Output of a DFT surrogate for possibly hypothetical materials.

crystal	symmetry	system	method	remark	result
chromium sulfide bromide (001) [Pmmn]/zinc orthostannate (101) [Imma] [spinel (111)] interface	-	-	ML-r²SCAN+rVV10 with HSE06 band edges	-	valence-band edge of CrSBr above that of Zn₂SnO₄ -0.69 eV
Zr2AlIn	P4/mmm	(102) surface	ML-r2SCAN	-	r2SCAN-calculated hydrogen adsorption energy ΔE_H -1.00 eV
lithium iodide (100) [Fm-3m]/tin dioxide (110) [P4₂/mnm] interface	-	-	ML-r²SCAN+rVV10 with HSE06 band edges	-	valence-band edge of LiI above that of SnO₂ 2.24 eV
crystalline NbW on amorphous ZrO2 with 7 O/nm² between them	-	-	ML-r2SCAN	a learned potential made the glass; this method failed a lab check	effective gate work function φm,eff 4.12 eV
a-Sr₂₈.₄Si₁₁.₄P₂.₅O₅₇.₆	-	-	ML-r²SCAN+rVV10	a learned potential made the glass	Young's modulus (Y) 59 GPa
HgSrSiO₄	P3₁	-	ML-TASK	-	predicted bandgap 3.32 eV
Pt₂IrLaCo	I4mm	(105) slab	ML-r2SCAN	-	r2SCAN-calculated hydrogen adsorption energy ΔE_H -0.85 eV
SrAg₅ (0001) [P6/mmm] on titanium dioxide (101) [I4₁/amd]	-	-	ML-r²SCAN+rVV10	this method failed a lab check	ideal work of separation 1.12 J m-2